Neither calculated nor measured, every value below is a machine-learned model's estimate of what the named method would find. Some random noise has been added.

Density functional theory with ML-r2SCAN puts the interfacial work of separation for Sc(0001) on In2O3(110) (bixbyite structure) with fluorine at a coverage of 1.20 ML between them (remark: not checked against measurements) at 4.33 J m⁻².
The ML-r²SCAN+rVV10 number for the relaxed work of separation of the Zn(0001)/SrMoO4(001) (scheelite structure) interface with carbon at a dose of 1.1e15 cm^-2 (remark: this method failed a lab check: a work of adhesion's change between two substrates) is 0.29 J m⁻².
Modelling C-terminated WC(0001) (tungsten carbide structure) coated with Au(001), with oxygen at 0.82 monolayer coverage at the boundary (remark: this method has passed no lab check, and failed one on pairs that react) with ML-r²SCAN+rVV10, one finds that the relaxed film-substrate work of separation is 0.4 J m⁻².
Entry for Mo(110) deposited over 10.4 atoms of chromium per square nanometre on Sr-terminated SrZrO3(101) (orthorhombic perovskite structure) (remark: this method failed a lab check: a work of adhesion's change between two substrates): ML-r²SCAN+rVV10 relaxed work of separation (impurity left on the energetically preferred surface) = 1.9 J m⁻².
At the ML-r2SCAN level, the impurity-modified work of separation for an overlayer of Pb(111) on Zr-terminated Zr2SnC(0001) (211 MAX structure) with nitrogen at 13.1 atoms per nm² at the buried interface (remark: not checked against measurements) is 0.9 J m⁻².
As for Au(001) in contact with MoB2(10-14) (rhombohedral MoB2 structure) across an interface containing an amount of fluorine equivalent to 0.56 ML (remark: not checked against measurements), the impurity-modified work of separation with ML-r2SCAN comes out at 0.27 J m⁻².
Q: What is the ML-r²SCAN+rVV10 relaxed interfacial work of separation for the Co(0001)/LiF(001) (rock salt structure) interface with chlorine at 9.5 atoms per nm² (remark: this method failed a lab check: a work of adhesion's change between two substrates)? A: 0.21 J m⁻².
The value we adopt for the ML-r2SCAN relaxed separation energy per unit area of TaSi2(0001) (C40 structure) coated with Cu(001), with 10.2 atoms of manganese per square nanometre at the boundary (remark: not checked against measurements) is about 3.7 J m⁻².
For a layer of TiAl(101) on a substrate of Al-terminated Ti2AlN(0001) (211 MAX structure) with an amount of zirconium equivalent to 0.93 ML sandwiched between them (remark: not checked against measurements), ML-r2SCAN gives the interfacial work of separation (both surfaces relaxed, impurity retained by the one that binds it more strongly) as about 3.0 J m⁻².
In the case of Tl(0001) on OsB2(110) (ruthenium diboride structure) with 11.2 oxygen atoms per square nanometre where the two meet (remark: not checked against measurements), the relaxed separation work (lower of the values for leaving the impurity on the film or on the substrate) from ML-r2SCAN is 1.0 J m⁻².
Evaluating the separation energy per unit area (after relaxation, impurity kept on the side that minimizes the energy) for ReB2(10-10) (rhenium diboride structure) coated with Al(001), with carbon at a dose of 7.7e14 cm^-2 at the boundary (remark: not checked against measurements) with ML-r2SCAN gives 2.7 J m⁻².
Property: work of separation after relaxation; system: V(110) on LaInO3(100) (orthorhombic perovskite structure) with a sheet density of 1.4e15 carbon atoms per cm² trapped beneath the film (remark: this method failed a lab check: a work of adhesion's change between two substrates); ML-r²SCAN+rVV10 value: 1.1 J m⁻².
With ML-r²SCAN+rVV10, the work of adhesion (energy per area to part the interface into relaxed surfaces, leaving the impurity where the energy is lower) for Ag(001) on PtCoO2(01-12) (delafossite structure) with oxygen at a coverage of 1/2 ML between them (remark: this method has passed no lab check, and failed one on pairs that react) is 1.5 J m⁻².
In the ML-r²SCAN+rVV10 description of a layer of Cd(0001) on a substrate of SnO(001) (litharge structure) with 11.3 atoms of manganese per square nanometre sandwiched between them (remark: this method failed a lab check: a work of adhesion's change between two substrates), the interfacial work of separation (both surfaces relaxed, impurity retained by the one that binds it more strongly) is 1.2 J m⁻².
For the relaxed work of adhesion for Os(0001) on RuSi(110) (caesium chloride structure) with boron impurities at 6.0e14 cm⁻² between them (remark: this method has passed no lab check, and failed one on pairs that react), the ML-r²SCAN+rVV10 value is about 4.1 J m⁻².
The value we adopt for the ML-r²SCAN+rVV10 relaxed work of separation (cost per unit area of detaching the film, with the impurity on the more favourable face) of the Pt(001)/NaTaO3(120) (orthorhombic perovskite structure) stack with 2.7 atoms of carbon per square nanometre between the layers (remark: this method failed a lab check: a work of adhesion's change between two substrates) is 0.81 J m⁻².
